| formula | space group | functional | width of the largest phonon bandgap [cm⁻¹] |
|---|---|---|---|
| LaInS3 | Pnma | ML-r2SCAN | 0 |
| Fe5MgO18PbSe3 | R3c | ML-r2SCAN+U | 80 |
| Li3P11 | Cm | ML-r2SCAN | 32 |
| HNdTe | P4/nmm | ML-r2SCAN | 527 |
| RhSi2Sr | Pnma | ML-r2SCAN | 30 |
| AlIn7Sb8 | F-43m | ML-r2SCAN+rVV10 | 86 |
| Mn5TiO12 | C2/m | ML-r2SCAN+U+rVV10 | 3 |
| SrBe3O4 | P-62c | ML-r2SCAN | 9 |
| O24Pt3S6Zn | R3 | ML-r2SCAN | 221 |
| O6PrW2 | P-1 | ML-r2SCAN+U | 13 |
| BCl3 | C2/m | ML-r2SCAN+rVV10 | 296 |
| BeLa2O6Pt | P21/c | ML-r2SCAN+U | 53 |